According to ML-r2SCAN meta-GGA, Al8Ag8Se10S5O [C2] has an incompressibility of 59 GPa.